Surrogate-model predictions for known or invented materials (not calculations)

Task: estimate the ML-r²SCAN+rVV10 result for melt-quenched amorphous B92N8 (2.279 g/cc) (remark: a learned potential made the glass).
Answer: Young's modulus 305 GPa

Q: What does ML-r2SCAN meta-GGA give for NaLiMgS2 (P-3m1) (remark: without LO-TO splitting)?
A: The highest zone-center phonon is 421 cm⁻¹.

Task: estimate the ML-r²SCAN with HSE06's shift result for melt-quenched amorphous Ta2O5-La2O3-SiO2 (19.8 mol% SiO2 and 14.4 mol% La2O3, balance Ta2O5) (remark: a learned potential made the glass; this method failed a lab check).
Answer: predicted Tauc gap 4.82 eV

Q: What does ML-r²SCAN+rVV10 give for the In(001)/1L-MoSe2 contact?
A: The unrelaxed work of separation is 0.41 J/m².

Task: estimate the ML-r2SCAN meta-GGA result for CdSe(0001) contacted by Er3Si5.
Answer: interface energy -1.03 J/m²

Q: What does ML-r2SCAN meta-GGA give for monoclinic K2MgUNi2F14 (C2/m, No. 12) (remark: without LO-TO splitting)?
A: The highest zone-center phonon is 617 cm⁻¹.

Task: estimate the ML-r2SCAN meta-GGA result for dilute-limit Ir incorporation in fcc Pt.
Answer: heat of solution from its element 0.07 eV

Q: What does ML-HSE06 hybrid DFT give for Ge_P in triclinic P (P-1, No. 2) (remark: further charges may be stable)?
A: The transition level above valence band (0/-1) is 1.09 eV.

Q: What does ML-r²SCAN with HSE06 band edges give for O-terminated diamond(001) contacted by Ti2AlC (remark: this method failed a lab check)?
A: The electron barrier is 3.50 eV.

Task: estimate the ML-r²SCAN+rVV10 result for monoclinic TaMoTe4 (Pm, No. 6).
Answer: plasma frequency 1.97 eV

Task: estimate the ML-r²SCAN+rVV10 result for monoclinic CuGaNO6 (P21/c, No. 14).
Answer: predicted band gap 0.95 eV

Q: What does ML-r2SCAN meta-GGA give for hexagonal SrBeSi2C3 (P63/mmc, No. 194)?
A: The electronic permittivity by r2SCAN is 8.2.

Task: estimate the ML-HSE06, on the structure from r²SCAN+rVV10 result for triclinic PbZr4Re2Se8 (P-1, No. 2).
Answer: electronic permittivity in HSE06 13.3

Task: estimate the ML-r²SCAN+U result for SrZnCo(PO4)2 (P-1) (at 300 K).
Answer: isotopically pure lattice thermal conductivity 2.13 W/(m K)

Task: estimate the ML-r2SCAN meta-GGA result for amorphous In44Sn30Hf14Si12 oxide (remark: a learned potential made the glass).
Answer: static dielectric constant 14.6

Task: estimate the ML-r2SCAN meta-GGA result for tetragonal Pd8AuZn2 (P4122, No. 91).
Answer: shear modulus 44.9 GPa

Q: What does ML-r²SCAN+rVV10 with HSE06 band edges give for a ThSe(100)/RbAu(110) Schottky contact (remark: this method failed a lab check)?
A: The electron barrier is -0.28 eV.

Q: What does ML-r2SCAN meta-GGA give for monoclinic V6CrMn2 (C2/m, No. 12)?
A: The shear modulus is 72 GPa.

Task: estimate the ML-r²SCAN+rVV10 result for Rb4K2BiP (P-6m2).
Answer: hole mass 2.76 m_e

Task: estimate the ML-r²SCAN with HSE06 band edges result for 4H-SiC(000-1) contacted by Pd5B2 (remark: this method failed a lab check).
Answer: electron barrier 1.17 eV

Task: estimate the ML-r2SCAN meta-GGA result for Hf-doped Pt at 850 K.
Answer: free energy of segregation to grain boundaries -0.02 eV

Task: estimate the ML-r2SCAN meta-GGA result for Cs2Li4O3 (I4/mmm).
Answer: predicted band gap 2.99 eV

Task: estimate the ML-r2SCAN meta-GGA result for RhBi2O4I (Im-3m).
Answer: formation energy -1.03 eV per atom

Q: What does ML-r²SCAN+rVV10 give for the Ru(0001)/1L-GeSe contact?
A: The unrelaxed work of separation is 2.51 J/m².